ScAuGe (101) surface [Pnma] | ML-RPBE | adsorption energy of C by RPBE: 2.76 eV
double-layer CrO2F2 | ML-r2SCAN+rVV10 (remark: this method failed a lab check) | work of separation: 0.248 J/m²
Hf2Te3Se [P-3m1] | ML-r2SCAN+rVV10 | predicted band gap: 0.00 eV
BaPd2GeAs (103) surface [I4/mmm] | ML-DFT-r2SCAN | work function: 3.47 eV
Ta0.79Zr0.09Nb0.08La0.04O2.415 glass | ML-r2SCAN with HSE06's shift (remark: a learned potential made the glass; this method failed a lab check) | predicted Tauc gap: 4.58 eV
Pd2Zr2Zn (210) surface [P4/mbm] | ML-RPBE | adsorption energy of H by RPBE: -0.62 eV
B4SnBi4 [I4/m] | ML-r2SCAN+rVV10 | formation energy: 0.19 eV/atom
Al0.34Y0.34Si0.32OxNy glass (N/(N+O) = 0.39) | ML-DFT-r2SCAN (remark: a learned potential made the glass) | static dielectric constant: 12.4
BiScO2 [R-3m] | ML-r2SCAN+rVV10 | predicted band gap: 0.00 eV
InS (110) surface [Pnnm], from the bulk band edges | ML-r2SCAN+rVV10 | ionization energy: 5.88 eV
C18H20N2O14S2 [P-1] | ML-r2SCAN+rVV10 | formation energy: -0.56 eV/atom
NiRu3 (001) surface [P4/nmm] | ML-RPBE | adsorption energy of H by RPBE: -0.32 eV
Sc6Ga2B [Fm-3m] | ML-DFT-r2SCAN | phonon-limited resistivity at 300 K: 112 μΩ cm
crystalline WC on amorphous HfSiO4 | ML-DFT-r2SCAN (remark: a learned potential made the glass) | unrelaxed work of separation: 0.84 J/m²
As(0001)–PtTe2 monolayer interface | ML-r2SCAN+rVV10 with HSE06 band edges (remark: this method failed a lab check) | electron barrier: 0.44 eV
Cu31Si15Ta43Ti11 glass | ML-DFT-r2SCAN (remark: a learned potential made the glass) | formation energy: -0.07 eV/atom